About these data: all values are estimated by a machine-learned model of the named method and are neither calculated nor measured. Some random noise has been added.

ML-HSE06 hybrid DFT predicts the trapping energy (energy released when the neutral cluster binds one more neutral interstitial) for a single Pd interstitial added to the dopant-decorated vacancy P3V in diamond cubic Si (Fd-3m) to be 3.2 eV.
The ML-HSE06 hybrid DFT value of the cluster binding energy (isolated neutral vacancy and dopants minus the neutral cluster) for the P2InV cluster in diamond-cubic Ge (Fd-3m) is 3.96 eV.
Result for the Sb4V cluster in diamond-cubic germanium with C at an interstitial site attached (remark: all defects neutral), ML-HSE06 hybrid DFT level, stepwise interstitial binding energy: 1.0 eV.
The value we adopt for the ML-HSE06 hybrid DFT sequential binding energy (energy with which the preformed neutral cluster holds one further neutral interstitial) of a single W interstitial held at a complex of one vacancy and four S on adjoining lattice sites in diamond-cubic germanium is 2.00 eV.
Based on ML-HSE06 hybrid DFT, the Eb (positive if bound) for neutral pair from neutral constituents for the nitrogen–iron complex (N_Si–Feᵢ) in diamond cubic Si is estimated at 1.76 eV.
Result for the Hf_i defect trapped by a vacancy decorated with four Bi on adjacent substitutional sites in diamond-cubic Ge (Fd-3m), ML-HSE06 hybrid DFT level, interstitial binding energy (relative to the existing neutral cluster and a distant neutral interstitial, positive if bound): 0.8 eV.
Based on ML-HSE06 hybrid DFT, the trapping energy (energy released when the neutral cluster binds one more neutral interstitial) for diamond-cubic Ge (Fd-3m) containing the Co interstitial attached to the In4V complex is estimated at 1.4 eV.
Property: pair binding energy (neutral defects, energy cost of separating the pair); system: the Pt_i–Au_i pair in Ge; ML-HSE06 hybrid DFT value: 1.0 eV.
We report the ML-HSE06 hybrid DFT Eb (neutral defects, positive if bound) for the Li-Mo pair (Li_i–Mo_i) in Si-I as about 0.72 eV.
